Rough figures, taken from calculations and perturbed at random

crystal, space group, case, functional, remark, result
hafnium(IV) oxide, Pca2_1, H_i-Si_Hf associate, approximate HSE06, -, Eb (positive means attraction) for EF at midgap 0.57 eV
monoclinic zirconium(IV) oxide, -, Cl_O-Ca_Zr associate, approximate HSE06, the host may rearrange around Ca_Zr(0), Eb (positive means attraction) for neutral defects 4.34 eV